Calculated results with some random noise added

Compound  Space group  System  Functional  Remark  Result
polar orthorhombic HfO₂  Pca2₁  pair made of Y substituting for Hf and Y substituting for Hf  approximate HSE06  -  binding energy Eb (neutral defects, energy released on pairing) 0.22 eV
C-type Y₂O₃  -  pair made of N substituting for O and Ca substituting for Y  approximate HSE06  -  binding energy Eb ((Ca_{Y}–N_{O})⁺³ from Ca_{Y}⁻¹ + N_{O}⁺⁴, energy released on pairing) 1.77 eV
sapphire (Al₂O₃)  -  pair made of Zn substituting for Al and F substituting for O  approximate HSE06  -  binding energy Eb ((F_{O}–Zn_{Al})⁺¹ from F_{O}⁺¹ + Zn_{Al}⁰, energy released on pairing) 0.27 eV
C  Fd3̄m  pair made of substitutional N and substitutional Al  approximate HSE06  -  binding energy Eb (Fermi energy at the conduction band edge, energy released on pairing) 1.16 eV
beta-Ga₂O₃  -  pair made of Ge substituting for Ga and C substituting for O  approximate HSE06  the host may rearrange around C_O–Ge_Ga(+7); C_O–Ge_Ga(+7) may not be converged; C_O(+5) may not be converged  binding energy Eb (Fermi level at the host's own trapped hole's level, energy released on pairing) -0.79 eV
wurtzite ZnO  -  pair made of a vacant O site and Ga substituting for Zn  approximate HSE06  -  (+3/+1) thermodynamic transition level below the conduction band edge 1.84 eV
ordered Hf₀.₅Zr₀.₅O₂  Pc  pair made of Sr substituting for Hf and Sc substituting for Hf, alloy in an ordered configuration  approximate HSE06  -  binding energy Eb ((Sc_{Hf}–Sr_{Hf})⁰ from Sc_{Hf}⁰ + Sr_{Hf}⁰, energy released on pairing) 1.03 eV
alpha-quartz SiO₂  P3₂21  pair made of a vacant O site and Ge substituting for Si  approximate HSE06  -  binding energy Eb ((Ge_{Si}–Va_{O})⁻¹ from Ge_{Si}⁻¹ + Va_{O}⁰, energy released on pairing) 1.49 eV
m-ZrO₂  -  pair made of Ta substituting for Zr and N substituting for O  approximate HSE06  N_O–Ta_Zr(+8) may not be converged  binding energy Eb ((N_{O}–Ta_{Zr})⁺⁸ from N_{O}⁺⁵ + Ta_{Zr}⁺¹ + 2 h⁺, energy released on pairing) -0.8 eV
α-quartz GeO2  P3121  F on O's site next to F on O's site  approximate HSE06  -  (+2/0) thermodynamic transition level above the valence band edge 3.05 eV
sinoite (Si₂N₂O)  -  pair made of F substituting for O and F substituting for O  approximate HSE06  -  binding energy Eb ((F_{O}–F_{O})⁻² from F_{O}⁻¹ + F_{O}⁻¹, energy released on pairing) -0.67 eV
InGaZnO₄  P2/m  pair made of a H interstitial and F substituting for O, alloy in an ordered configuration  approximate HSE06  -  binding energy Eb (neutral defects, energy released on pairing) -0.33 eV
rutile SnO2  P42/mnm  Al on Sn's site next to Ga on Sn's site  approximate HSE06  -  (-1/-2) thermodynamic transition level above the valence band edge 1.26 eV
zinc blende ZnTe  -  vacancy-mediated P diffusion on the Te sublattice, +1 charge state  approximate r2SCAN  -  energy barrier for three-dimensional migration 2.56 eV
rhombohedral LiTaO₃  -  interstitial Pd diffusion, neutral  approximate r2SCAN  In r2SCAN a form with the displaced host atom further from the guest, or the host further rearranged, lies up to 0.4 eV below the lowest compact form  migration barrier within the (0 0 1) plane 0.06 eV
molybdenite (MoS₂)  P6₃/mmc  pair made of a vacant S site and W substituting for Mo  approximate HSE06  -  (0/-1) thermodynamic transition level above the valence band edge 0.46 eV